# Surrogate-model predictions for real and hypothetical materials

| compound | space group | functional | result |
|---|---|---|---|
| Li₃Rh(CO₂)₆ | R3̄m | ML-HSE06 | high-frequency dielectric constant 2.68 |
| BaSnMnSe₃ | P2₁/m | ML-r2SCAN+rVV10 and HSE06 | high-frequency dielectric constant 7.08 |
| Y10TaNb9O40 | P2 | ML-r²SCAN | ε_elec from r2SCAN 4.69 |
| RaCaCr(PS₄)₂ | P1̄ | ML-r2SCAN+U and HSE06 | high-frequency dielectric constant 4.65 |
| Ba₆Si₃GeSe₄ | P4̄m2 | ML-r²SCAN | high-frequency dielectric constant 7.44 |
| K₄Rb₂Cd₃Sn₃Se₄O₈ | I4̄ | ML-HSE06 | high-frequency dielectric constant 3.60 |
| RbYTe₂ | I4/mcm | ML-r²SCAN | ε_elec from r2SCAN 5.54 |
| Gd3HfO5N | Cmc21 | ML-HSE06 | high-frequency dielectric constant 4.28 |
| Cs₂Nd₂MgCd₃Te₈ | Fd3̄m | ML-HSE06 | high-frequency dielectric constant 6.62 |
| TeO3 | P2/c | ML-r²SCAN | ε_elec from r2SCAN 4.06 |
| Ca9B2N8 | P213 | ML-r²SCAN | ε_elec from r2SCAN 4.85 |
| Ra(BrO₃)₂ | C2/c | ML-r2SCANh | high-frequency dielectric constant 2.82 |
| La4GaSbCl2O5 | P-1 | ML-r²SCAN | ε_elec from r2SCAN 6.10 |
| Ba₃Co₂O₆ | R3̄m | ML-r²SCAN | ε_elec from r2SCAN 5.04 |
| La₄Ga₆O₁₅ | Ima2 | ML-r²SCAN | high-frequency dielectric constant 3.87 |
| BeF₂ | Pnma | ML-HSE06 | high-frequency dielectric constant 1.86 |
| Ca₃Ta₃PoSb₃O₂₀ | Pna2₁ | ML-r²SCAN | high-frequency dielectric constant 4.35 |
| YBO3 | P21/c | ML-r²SCAN | high-frequency dielectric constant 3.36 |
| AgAlSeS | P1 | ML-r2SCAN and r2SCAN+rVV10 | high-frequency dielectric constant 5.67 |
| CsRbPbS₃ | P1̄ | ML-r²SCAN | ε_elec from r2SCAN 3.95 |
| TlGaTi₄O₁₀ | I4/m | ML-HSE06 | high-frequency dielectric constant 4.74 |
| Mg₃TiO₅ | Cmme | ML-PBE0 | high-frequency dielectric constant 3.44 |
| takedaite (Ca₃(BO₃)₂) | - | ML-r2SCANh | high-frequency dielectric constant 2.92 |
| Zn₂ZrO₄ | Pbca | ML-r²SCAN | ε_elec from r2SCAN 4.40 |